Estimated by a model fitted to DFT

| compound | symmetry | system | method | remark | result |
|---|---|---|---|---|---|
| wurtzite ZnO | P63mc | Zn on O's site next to interstitial K | surrogate HSE06 hybrid DFT | - | binding energy (isolated defects minus complex) for (Zn_O–K_i)[2+] from Zn_O[+] + K_i[+] -0.15 eV |
| beta-SiC | - | complex formed by a B-on-Si substitution and an In-on-C substitution (B_Si–In_C) | ML-predicted HSE06 hybrid DFT | - | binding energy (isolated defects minus complex) for n-type limit, EF = Ec 0.91 eV |
| zinc-blende GaSb | F-43m | complex formed by a Be-on-Ga substitution and a F-on-Sb substitution (Be_Ga–F_Sb) | estimated HSE06 hybrid DFT | - | binding energy (isolated defects minus complex) for (Be_Ga–F_Sb)[-] from Be_Ga[-] + F_Sb[0] 0.34 eV |
| cuprite (Cu2O) | - | complex formed by a Mg-on-Cu substitution and an interstitial Ni atom (Mg_Cu–Ni_i) | ML-estimated HSE06 hybrid DFT | shallow levels aren't counted | ε(+/0) − Ev 1.52 eV |
| diamond-cubic Ge | Fd-3m | complex formed by a substitutional Y atom and an interstitial Li atom (Y_Ge–Li_i) | estimated HSE06 hybrid DFT | - | binding energy (isolated defects minus complex) for (Y_Ge–Li_i)[0] from Y_Ge[-] + Li_i[+] 0.46 eV |
| β-Ga2O3 | C2/m | Sr on Ga's site next to a vacancy of O | surrogate HSE06 hybrid DFT | - | binding energy (isolated defects minus complex) for (Sr_Ga–V_O)[+] from Sr_Ga[-] + V_O[2+] 1.77 eV |
| corundum (Al2O3) | - | complex formed by a S-on-O substitution and a vacancy on the O sublattice (S_O–V_O) | ML-estimated HSE06 hybrid DFT | - | binding energy (isolated defects minus complex) for (S_O–V_O)[4+] from S_O[2+] + V_O[2+] -0.34 eV |
| cubic Y2O3 | Ia-3 | Al on Y's site next to C on O's site | ML-HSE06 hybrid DFT | - | binding energy (isolated defects minus complex) for neutral pair from neutral constituents 1.39 eV |
| monoclinic ZrO2 | P21/c | complex formed by a N-on-O substitution and a Sn-on-Zr substitution (N_O–Sn_Zr) | ML-HSE06 hybrid DFT | shallow levels aren't counted | ε(2+/-) − Ev 1.87 eV |
| rutile SnO2 | - | Mn diffusing interstitially, q=+4 | ML-estimated HSE06 hybrid DFT | - | migration barrier 0.93 eV |
| wurtzite AlN | P63mc | complex formed by an interstitial Na atom and an interstitial Na atom (Na_i–Na_i) | estimated HSE06 hybrid DFT | - | binding energy (isolated defects minus complex) for neutral pair from neutral constituents 1.43 eV |
| zinc-blende ZnS | F-43m | interstitial Co next to interstitial K | ML-estimated HSE06 hybrid DFT | shallow levels aren't counted | ε(2+/0) − Ev 2.6 eV |
| bromellite (BeO) | - | complex formed by a B-on-Be substitution and an interstitial Fe atom (B_Be–Fe_i) | ML-predicted HSE06 hybrid DFT | shallow levels aren't counted | ε(2+/+) − Ev 4.46 eV |
| HfO2 | Pca21 | complex formed by a Li-on-Hf substitution and a Ta-on-Hf substitution (Li_Hf–Ta_Hf) | ML-HSE06 hybrid DFT | - | binding energy (isolated defects minus complex) for (Li_Hf–Ta_Hf)[3-] from Li_Hf[3-] + Ta_Hf[0] 0.22 eV |
| wurtzite GaN | P63mc | complex formed by a Br-on-N substitution and a P-on-Ga substitution (Br_N–P_Ga) | ML-estimated HSE06 hybrid DFT | - | binding energy (isolated defects minus complex) for neutral pair from neutral constituents 1.23 eV |
| hexagonal BN | - | complex formed by a Mg-on-B substitution and a vacancy on the N sublattice (Mg_B–V_N) | estimated HSE06 hybrid DFT | - | binding energy (isolated defects minus complex) for (Mg_B–V_N)[0] from Mg_B[-] + V_N[+] 4.5 eV |